Machine-learning estimates (not first-principles results)

NaGaAs [C2/m] by ML-HSE -> estimated bandgap 0.78 eV
BiAlTaO₆ [P312] by ML-HSE -> estimated bandgap 0.00 eV
Be₂Al₆ZnSe₄S₈ [P2₁3] by ML-HSE -> estimated bandgap 3.82 eV
BeB₂ON₂ [Cmc2₁] by ML-evGW0 -> estimated bandgap 9.05 eV
(H₃O)Cd(HCl)BrClF [C2/m] by ML-HSE -> estimated bandgap 4.44 eV
Bi4TeS5 [P213] by an ML model of an optimally tuned hybrid with spin-orbit coupling -> estimated bandgap 1.15 eV
Cs₃RbTi₂Pb₂O₈ [R3m] by ML-HSE -> estimated bandgap 4.41 eV
Li₂MgSe₂F [P2₁/m] by ML-HSE -> estimated bandgap 1.38 eV